Estimated by a model fitted to DFT

According to estimated r²SCAN+rVV10, Pm-3m TiRu(100) on Fm-3m BaO(100) (remark: this method failed a lab check: work of separation) has a work per unit area to separate the interface into two free surfaces of 1.36 J m⁻².
According to estimated r²SCAN+rVV10, the CuAu-I-type MnPt(101)/orthorhombic Y₃Ge₄(001) interface has a work per unit area to separate the interface into two free surfaces of 2.49 J m⁻².
According to estimated r²SCAN+rVV10, the cubic HfN(100)/cubic CsH(110) interface (remark: this method failed a lab check: work of separation) has a work per unit area to separate the interface into two free surfaces of 0.86 J m⁻².
At the estimated r²SCAN+rVV10 level, Ni(111) on NbSi2(0001) (C40 structure) (remark: this method has passed no lab check, and failed one on pairs that react) shows a reversible work per unit area to separate the interface into two free surfaces of 4.53 J m⁻².
At the estimated r²SCAN+rVV10 level, the cubic YSe(100)/cubic VFeSb(100) interface (remark: this method failed a lab check: work of separation) shows a work per unit area to separate the interface into two free surfaces of 2.2 J m⁻².
At the estimated r²SCAN+rVV10 level, Hf(0001) on Mg-ended MgB2(0001) (aluminium diboride structure) (remark: this method has passed no lab check, and failed one on pairs that react) shows a reversible work per unit area to separate the interface into two free surfaces of 2.7 J m⁻².
At the estimated r²SCAN+rVV10 level, the rutile-type GeO₂(110)–CuZn(110) interface (remark: this method failed a lab check: a work of adhesion's change between two substrates) shows a reversible work per unit area to separate the interface into two free surfaces of 1.11 J m⁻².
According to estimated r²SCAN+rVV10, the tetragonal Ni₃P(101)/CaCu5-type ThIr₅(112̄1) interface has a work per unit area to separate the interface into two free surfaces of 4.2 J m⁻².
At the estimated r²SCAN+rVV10 level, the cubic HoTl(111)/rhombohedral CaCN₂(011̄2) interface (remark: this method failed a lab check: work of separation) shows a work per unit area to separate the interface into two free surfaces of 0.84 J m⁻².
According to estimated r²SCAN+rVV10, the hexagonal Nb₃S₄(112̄0)/tetragonal BaS₃(101) interface (remark: this method failed a lab check: work of separation) has a work per unit area to separate the interface into two free surfaces of 0.48 J m⁻².
According to estimated r²SCAN+rVV10, the hexagonal Sr(0001)/orthorhombic ScGe(001) interface has a work per unit area to separate the interface into two free surfaces of 1.43 J m⁻².
According to estimated r²SCAN+rVV10, La(111) on TiSi2(010) (C49 structure) (remark: this method has passed no lab check, and failed one on pairs that react) has a reversible work per unit area to separate the interface into two free surfaces of 2.7 J m⁻².
According to estimated r²SCAN+rVV10, the cubic YN(100)/cubic SiC₂N₄(100) interface has a work per unit area to separate the interface into two free surfaces of 1.11 J m⁻².
At the estimated r²SCAN+rVV10 level, the trigonal Ti₆O(0001)/cubic ScS(100) interface shows a work per unit area to separate the interface into two free surfaces of 2.35 J m⁻².
According to estimated r²SCAN+rVV10, P-3m1 Mg3Sb2(0001) on P-6m2 InSe(0001) has a work per unit area to separate the interface into two free surfaces of 0.32 J m⁻².
At the estimated r²SCAN+rVV10 level, I-4 Zr3Te(110) on P63/mmc MoS2(0001) (remark: this method failed a lab check: work of separation) shows a work per unit area to separate the interface into two free surfaces of 2.21 J m⁻².
At the estimated r²SCAN+rVV10 level, the orthorhombic SrSn(010)/trigonal NiTe₂(0001) interface shows a work per unit area to separate the interface into two free surfaces of 1.04 J m⁻².
According to estimated r²SCAN+rVV10, the Mo₂C(111)–Ir(001) interface (remark: this method has passed no lab check, and failed one on pairs that react) has a reversible work per unit area to separate the interface into two free surfaces of 4.63 J m⁻².
According to estimated r²SCAN+rVV10, I4/mmm Y2BiO2(001) on P-4m2 InGaAs2(001) [zincblende (100)] (remark: this method failed a lab check: work of separation) has a work per unit area to separate the interface into two free surfaces of 2.37 J m⁻².
At the estimated r²SCAN+rVV10 level, the cubic YB₁₂(111)/B2 NdCd(110) interface shows a work per unit area to separate the interface into two free surfaces of 3.35 J m⁻².
At the estimated r²SCAN+rVV10 level, Rh(111) on LaPO4(001) (monazite structure) (remark: this method failed a lab check: a work of adhesion's change between two substrates) shows a reversible work per unit area to separate the interface into two free surfaces of 0.94 J m⁻².
According to estimated r²SCAN+rVV10, the trigonal MgBe₂N₂(0001)/rhombohedral Ga₂O₃(0001) interface has a work per unit area to separate the interface into two free surfaces of 2.53 J m⁻².
At the estimated r²SCAN+rVV10 level, R-3m Sb2Te3(0001) on P42/nmc ZrO2(101) shows a work per unit area to separate the interface into two free surfaces of 0.34 J m⁻².
At the estimated r²SCAN+rVV10 level, the PtCoO₂(011̄2)–Zr(0001) interface (remark: this method has passed no lab check, and failed one on pairs that react) shows a reversible work per unit area to separate the interface into two free surfaces of 4.43 J m⁻².
According to estimated r²SCAN+rVV10, the cubic MgPd(110)/tetragonal Zr₃Si(100) interface has a work per unit area to separate the interface into two free surfaces of 2.64 J m⁻².
According to estimated r²SCAN+rVV10, the rhombohedral LaAlO₃(112̄0)/rhombohedral SrCN₂(011̄2) interface has a work per unit area to separate the interface into two free surfaces of 1.28 J m⁻².
At the estimated r²SCAN+rVV10 level, Im-3m Cr(100) on Fm-3m Cs2PtCl6(111) (remark: this method failed a lab check: work of separation) shows a work per unit area to separate the interface into two free surfaces of 1.13 J m⁻².
According to estimated r²SCAN+rVV10, P6/mmm YCu5(0001) on Pm-3m TiRu(110) has a work per unit area to separate the interface into two free surfaces of 3.84 J m⁻².
At the estimated r²SCAN+rVV10 level, P42/mnm TaO2(110) on Cmcm ScGe(111) shows a work per unit area to separate the interface into two free surfaces of 1.35 J m⁻².
According to estimated r²SCAN+rVV10, Pm-3m TiTc(111) on Pnma CsPbBr3(010) (remark: this method failed a lab check: work of separation) has a work per unit area to separate the interface into two free surfaces of 1.69 J m⁻².
At the estimated r²SCAN+rVV10 level, the cementite-type Cr₃C(001)/rhombohedral Sr₂NBr(0001) interface (remark: this method failed a lab check: work of separation) shows a work per unit area to separate the interface into two free surfaces of 0.65 J m⁻².
At the estimated r²SCAN+rVV10 level, the CrB-type NiB(111)/tetragonal NbRu(101) interface shows a work per unit area to separate the interface into two free surfaces of 4.51 J m⁻².